formula & symmetry & method & result \\
\hline
Be3MoO6 & P-421m & ML-r2SCAN+rVV10 & shear modulus 78 GPa \\
monoclinic SrSnO$_2$ & C2/c & ML-r2SCAN & static dielectric constant 13 \\